Please note that all values here are machine-learned estimates of the indicated method's results, not actual calculations or measurements. Some random noise has been added.

Within ML-r2SCAN, the work of separation (relaxed separated slabs minus the joined interface, per unit area, with the impurity on its preferred side) for MoB2(10-14) (rhombohedral MoB2 structure) coated with Mg(0001), with N at a coverage of 3/4 ML at the boundary (remark: not checked against measurements) comes to about 2.3 J/m².
For an interface holding F impurities at 1.0e15 cm⁻² between Ru(0001) and YF3(001) (β-YF3 structure) (remark: this method failed a lab check: a work of adhesion's change between two substrates), the interfacial work of separation expected from ML-r2SCAN+rVV10 is 0.91 J/m².
Property: relaxed separation energy per unit area; system: the Ag(111)/N-ended Ta2N(11-21) (ε-Fe2N structure) interface with Ti at an areal density of 2.9 nm^-2 (remark: not checked against measurements); ML-r2SCAN value: 1.6 J/m².
The short answer is that the ML-r2SCAN+rVV10 separation energy per unit area (after relaxation, impurity kept on the side that minimizes the energy) for the Ta(110)/HfO2(-111) (baddeleyite structure) stack with 5.7 atoms/nm² of O between the layers (remark: this method failed a lab check: a work of adhesion's change between two substrates) is 1.71 J/m².
Checked the ML-r2SCAN+rVV10 separation energy per unit area (after relaxation, impurity kept on the side that minimizes the energy) for an interface holding 3.1 atoms/nm² of P between In(101) and Al-ended V2AlC(0001) (211 MAX structure) (remark: this method has passed no lab check, and failed one on pairs that react) and got 0.8 J/m2.
The value we adopt for the ML-r2SCAN+rVV10 relaxed film-substrate work of separation of an overlayer of Mg(0001) on CaF2(111) (fluorite structure) with Zr at 5.2 atoms per nm² at the buried interface (remark: this method failed a lab check: a work of adhesion's change between two substrates) is about 0.9 J/m2.
ML-r2SCAN predicts the relaxed work of separation (impurity left on the energetically preferred surface) for Au(111) on C40-type NbSi2(11-21) with H at an areal density of 5.2 nm^-2 trapped beneath the film (remark: not checked against measurements) to be 1.58 J/m².
System: the Sn(100)/B-ended aluminium diboride-type ZrB2(0001) interface after the addition of 8.0e14 atoms/cm² of O (remark: this method has passed no lab check, and failed one on pairs that react); functional: ML-r2SCAN+rVV10; interfacial work of separation: 1.0 J/m2.
